Machine-learning estimates, not calculations

With ML-r2SCAN+rVV10, we obtain for tetragonal Zr₉S₂(001) on top of cubic V₃Si(100) a W_sep of 3.96 J/m^2.
With ML-r2SCAN+rVV10, we obtain for Nb(110) on B-ended ScB2(11−21) (aluminium diboride structure) (remark: this method has passed no lab check, and failed one on pairs that react) a W_sep of 4.94 J/m^2.